ML-r2SCAN gives NaLiAc₂Lu₂F₁₄ [No. 36] a splitting of the top two valence bands of 0.000 eV.
ML-r2SCAN+rVV10 gives Ba₂OS [No. 166] a splitting of the top two valence bands of 0.009 eV.
ML-r2SCAN gives SrAgScS3 [P21/m] a splitting of the top two valence bands of 0.435 eV.
ML-r2SCAN+rVV10 gives ordered RaTe₀.₅S₀.₅ [No. 166] a splitting of the top two valence bands of 0.004 eV.
ML-r2SCAN predicts that La₁₅Y₆MoN₂₃ [No. 143] has a splitting of the top two valence bands of 0.002 eV.
ML-r2SCAN gives Cs2LiYF6 [Fm-3m] a splitting of the top two valence bands of 0.000 eV.
ML-r2SCAN gives Pb₂BeSi₂O₇ [No. 15] a splitting of the top two valence bands of 0.017 eV.
ML-r2SCAN gives BiTaOF6 [Aem2] a splitting of the top two valence bands of 0.214 eV.
ML-r2SCAN predicts that BaPbZnO2Cl2 [Cm] has a splitting of the top two valence bands of 0.382 eV.
ML-r2SCAN predicts that Fr₆Ga₃Bi₂AsO₁₅ [No. 2] has a splitting of the top two valence bands of 0.006 eV.
ML-r2SCAN gives Sc₃AgSb₄Te₉Se₂ [No. 1] a splitting of the top two valence bands of 0.227 eV.
ML-r2SCAN+rVV10 gives Cs₅Bi₉S₃IBr₂₅ [No. 14] a splitting of the top two valence bands of 0.001 eV.
ML-r2SCAN gives Y₃SbF₁₂ [No. 1] a splitting of the top two valence bands of 1.322 eV.
ML-r2SCAN+rVV10 gives Sr₂OSe [No. 115] a splitting of the top two valence bands of 0.008 eV.
ML-r2SCAN predicts that RbCa₂ScNbN₇ [No. 2] has a splitting of the top two valence bands of 0.103 eV.
ML-r2SCAN+rVV10 gives Cs₃BaMg₂In₃Te₁₂ [No. 11] a splitting of the top two valence bands of 0.003 eV.
ML-r2SCAN+rVV10 predicts that CH₂BPS [No. 156] has a splitting of the top two valence bands of 0.103 eV.
ML-r2SCAN+rVV10 gives Ca₁₆Bi₃₁ScO₆₄ [No. 8] a splitting of the top two valence bands of 0.133 eV.
ML-r2SCAN gives MgLa₂PdO₆ [No. 146] a splitting of the top two valence bands of 0.072 eV.
ML-r2SCAN gives K₂TiSe₃O₁₂ [No. 12] a splitting of the top two valence bands of 0.016 eV.
ML-r2SCAN+rVV10 gives Li(CaF₂)₃(AsF₆) [No. 4] a splitting of the top two valence bands of 0.003 eV.
ML-r2SCAN predicts that Ba3Sb2P4 [P21/c] has a splitting of the top two valence bands of 0.006 eV.
ML-r2SCAN gives Na2OsO5 [P21/c] a splitting of the top two valence bands of 0.000 eV.
ML-r2SCAN+rVV10 gives Li₂SeCl₂Br₄ [No. 87] a splitting of the top two valence bands of 0.265 eV.